{"compound": "hexagonal Sr2Pd3Zn", "space_group": "P63/mmc, no. 194", "method": "ML-r²SCAN", "E_form [eV atom⁻¹]": -0.62}
{"compound": "rhombohedral ordered GaSb0.5As0.5", "space_group": "R3m, no. 160", "method": "ML-r²SCAN", "E_form [eV atom⁻¹]": -0.29}